Estimates only: a machine-learned model predicted what each named method would give, and no value below is a calculation or measurement. Some random noise has been added.

Note on X1 oxyorthosilicate-type La2SiO5 (100) coated with Cu (111), with an amount of B equivalent to 0.28 ML at the boundary (remark: this method failed a lab check: a work of adhesion's change between two substrates): work of separation (relaxed separated slabs minus the joined interface, per unit area, with the impurity on its preferred side) with estimated r²SCAN+rVV10 is about 1.4 J/m^2.
For substitutional As at the buried interface of Ga-covered Ge (100) (remark: an idealized interface), the dopant segregation energy (positive if the dopant prefers the semiconductor interior to every interface site) at the estimated r2SCAN level of theory is -1.01 eV.
For the interface segregation energy (referenced to the dopant inside the semiconductor, negative if the best interface site attracts it) for the Pt_i defect placed at the a-Al0.6Ti0.4O1.7-on-Si (100) interface (remark: an idealized interface; a learned potential made the glass), the estimated r2SCAN value is about -0.8 eV.
For the best-site segregation energy (interface minus semiconductor interior) of Ga occupying one Si site at the interface that Si (110) forms with SrSi (remark: an idealized interface), estimated r2SCAN yields about -1.26 eV.
Modelling the Cu (001)-on-WC-terminated ζ-Fe2N-type W2C (110) interface carrying 1/4 ML of F (remark: not checked against measurements) with estimated r2SCAN, one finds that the relaxed work of adhesion is 1.6 J/m^2.
Going by estimated r2SCAN, the interface segregation energy for an interface between PtGe and Si (111) containing one Ga atom in place of a host Si atom (remark: an idealized interface) should be -0.73 eV.
The impurity-modified work of separation that estimated r²SCAN+rVV10 assigns to ZrO2 (111) (baddeleyite type) covered first with F at 0.19 monolayer coverage and then with Ir (111) (remark: this method failed a lab check: a work of adhesion's change between two substrates) is 1.4 J/m^2.
In the case of an interstitial C atom at the plane of contact between Co (hcp) and Si (100) (remark: an idealized interface), the interface segregation energy (lowest-energy interface site minus semiconductor bulk site) from estimated r2SCAN is -1.02 eV.
In this work, the relaxed separation work (lower of the values for leaving the impurity on the film or on the substrate) for the Nb (110)/HfO2 (101) (tetragonal zirconia type) stack with 4.5 atoms/nm² of H between the layers (remark: this method failed a lab check: a work of adhesion's change between two substrates) at the estimated r²SCAN+rVV10 level is 1.53 J/m^2.
